Within an ML model of a dielectric-dependent hybrid+SOC, Sr0.5Pb0.5TiO3/LaAl0.5In0.5O3 on Ba0.5Pb0.5Zr0.5Ge0.5O3(001) (remark: this method failed a lab check) is found to have a conduction band discontinuity ΔE_c (positive if higher in LaAl0.5In0.5O3) of 2.5 eV.

Within ML-HSE06, ZrGe7S16 [Immm] is found to have a low-frequency dielectric constant of 12.

Within ML-r²SCAN+rVV10, monolayer SnO on Pt(111) is found to have an unrelaxed separation energy per unit area of 2.4 J/m².

LaHoZrIr3 [R-3m] was studied in ML-r2SCAN, where its electrical resistivity at 300 K equals 21 uOhm cm.

K9Y3Al3Pt4Rh9 [P4/mmm] was studied in ML-r2SCAN, where its E_form equals -0.4 eV per atom.

Within ML-HSE06, amorphous Si82Ta18 oxynitride with 18% N (remark: a learned potential made the glass) is found to have an estimated band gap including tail states of 3.7 eV.

Within ML-r2SCAN, a-Co43Y32B25 (remark: a learned potential made the glass) is found to have a ΔE_form of -0.1 eV per atom.

the R-3m Bi2Te2S(0001)/Fd-3m Si(111) heterojunction, lattice match 3 was studied in ML-r²SCAN+rVV10 with HSE06 band edges, where its valence band discontinuity ΔE_v (positive if higher in Bi2Te2S) equals -0.2 eV.